About these data: all values are estimated by a machine-learned model of the named method and are neither calculated nor measured. Some random noise has been added.

ML-predicted DFT (r2SCAN) predicts the dopant segregation energy for a single Mn interstitial at the junction of a-Ga₂O₃ and Si (001) (remark: an idealized interface; a learned potential made the glass) to be about -0.6 eV.
ML-predicted hybrid DFT (HSE06) puts the E_b (isolated defects minus complex) for neutral pair from neutral constituents for interstitial sodium neighboring cerium-site tin in ceria (CeO2) at 0.9 eV.
If ML-predicted hybrid DFT (HSE06) is used for the N–vacancy complex (N_i–Vac_N) in beta-trisilicon tetranitride, the resulting binding energy of the complex for neutral defects (positive means attraction) is 9.17 eV.
At the ML-predicted hybrid DFT (HSE06) level, the association energy for neutral defects (energy cost of separating the pair) for As replacing N next to a vacancy on the B sublattice in c-BN is 6.73 eV.
Estimated binding energy (neutral pair from neutral constituents, > 0 is attractive) for the Feᵢ-H_Ge complex in zincblende Si₀.₅Ge₀.₅ (ordered alloy) (ML-predicted hybrid DFT (HSE06)): 3.3 eV.
The ML-predicted hybrid DFT (HSE06) functional places the binding energy (positive if they attract) (between neutral defects) for Ba incorporated on the Ge sublattice neighboring an interstitial Al atom (Ba_Ge–Al_i) in zinc blende Si0.5Ge0.5 (No. 216, an ordered alloy) at 2.8 eV.
If you need the relaxed separation energy per unit area for the Al₃Sc (111)/Ta₂C (0001) interface after the addition of 3.7e14 atoms/cm² of F (remark: not checked against measurements), ML-predicted DFT (r2SCAN) gives 1.9 J m⁻².
ML-predicted hybrid DFT (HSE06) puts the E_b (positive = bound) for neutral pair from neutral constituents for Cl on O's site next to Si on O's site in alpha-SnO (P4/nmm) at about 1.09 eV.
As for interstitial Na next to interstitial Zr in theta-Al2O3 (C2/m), the pair binding energy (energy released on pairing) for neutral pair from neutral constituents with ML-predicted hybrid DFT (HSE06) comes out at about 0.0 eV.
Note on a pair made of Pd at the Ge position and interstitial Na in zinc blende SiGe (F4̄3m, #216, alloy in an ordered configuration): binding energy (energy released on pairing) for neutral defects with ML-predicted hybrid DFT (HSE06) is about 1.1 eV.
